These calculated values have been blurred a little, so none is exact

| Formula | Space group | Case | Theory | Remark | Result |
|---|---|---|---|---|---|
| zircon-type ZrSiO4 | - | migration of the molybdenum interstitial, q = +6 | approximate HSE06 hybrid DFT | - | migration barrier height along [0 0 1] 0.98 eV |
| bromellite (beryllium oxide) | - | pair made of a substitutional fluorine impurity at the oxygen site and a substitutional fluorine impurity at the oxygen site | approximate HSE06 hybrid DFT | F_O–F_O(-4) may not be converged; the host may rearrange around F_O–F_O(-4); some electrons of F_O(-3) may be the host's own | complex binding energy (energy released on pairing) for F_{O}^{-3} + F_{O}^{-1} → (F_{O}-F_{O})^{-4} 1.13 eV |
| β-Ga2O3 | C2/m | C on O's site next to interstitial Ga | approximate HSE06 hybrid DFT | - | complex binding energy (energy released on pairing) for neutral pair from neutral constituents 3.54 eV |
| aluminum nitride (AlN) | - | pair made of a substitutional boron impurity at the aluminum site and a substitutional boron impurity at the aluminum site | approximate HSE06 hybrid DFT | some electrons of B_Al–B_Al(-2) may be the host's own | complex binding energy (energy released on pairing) for B_{Al}^{0} + B_{Al}^{0} + 2 e⁻ → (B_{Al}-B_{Al})^{-2} 0.73 eV |
| gallium nitride (GaN) | - | pair made of a substitutional arsenic impurity at the nitrogen site and a substitutional magnesium impurity at the gallium site | approximate HSE06 hybrid DFT | As_N–Mg_Ga(+3) has rearranged away from the named sites; As_N–Mg_Ga can rearrange into a lower defect | transition level ε(+3/0) measured from the VBM 1.03 eV |
| bixbyite indium oxide | - | pair made of a substitutional germanium impurity at the indium site and an interstitial hydrogen atom | approximate HSE06 hybrid DFT | - | complex binding energy (energy released on pairing) for Ge_{In}^{+1} + H_{i}^{+1} → (Ge_{In}-H_{i})^{+2} -0.19 eV |
| cuprite cuprous oxide | - | migration of the chromium interstitial, q = +1, unpaired electrons: 5 | approximate HSE06 hybrid DFT | The search reached its limit of time before it had tried every likely hop, so a lower path is likelier than usual; In HSE06, in the smaller cell, the end of a hop relaxed to below the form that HSE06's barrier counts from, so that barrier may be too low by about 0.2 eV | migration barrier for 3D percolation 0.83 eV |
| α-alumina | - | pair made of a substitutional nitrogen impurity at the oxygen site and a missing aluminum atom | approximate HSE06 hybrid DFT | N_O–v_Al(-4) may not be converged; N_O–v_Al can rearrange into a lower defect; v_Al can rearrange into a lower defect | complex binding energy (energy released on pairing) for N_{O}^{-1} + v_{Al}^{-3} → (N_{O}-v_{Al})^{-4} -1.19 eV |
| monoclinic hafnium oxide | P21/c | pair made of a substitutional nitrogen impurity at the oxygen site and a substitutional nitrogen impurity at the oxygen site | approximate HSE06 hybrid DFT | - | complex binding energy (energy released on pairing) for N_{O}^{0} + N_{O}^{+2} → (N_{O}-N_{O})^{+2} 3.12 eV |
| monoclinic ordered Hf0.5Zr0.5O2 | Pc | pair made of a substitutional carbon impurity at the oxygen site and a substitutional nitrogen impurity at the oxygen site, compositionally ordered alloy | approximate HSE06 hybrid DFT | the host may rearrange around C_O–N_O(+7); C_O–N_O(+7) may not be converged; the host may rearrange around C_O(+6); C_O(+6) may not be converged; a level of C_O–N_O may be missing | complex binding energy (energy released on pairing) for C_{O}^{+6} + N_{O}^{+1} → (C_{O}-N_{O})^{+7} 0.48 eV |
| monoclinic zirconia | - | pair made of a substitutional titanium impurity at the zirconium site and a missing zirconium atom | approximate HSE06 hybrid DFT | the host may rearrange around Ti_Zr–v_Zr(0); the host may rearrange around Ti_Zr–v_Zr(-2); Ti_Zr–v_Zr can rearrange into a lower defect | transition level ε(0/-2) measured from the VBM 1.92 eV |
| bixbyite yttrium oxide | - | pair made of a substitutional zirconium impurity at the yttrium site and a missing oxygen atom | approximate HSE06 hybrid DFT | - | complex binding energy (energy released on pairing) for Zr_{Y}^{+1} + v_{O}^{+1} → (Zr_{Y}-v_{O})^{+2} -0.2 eV |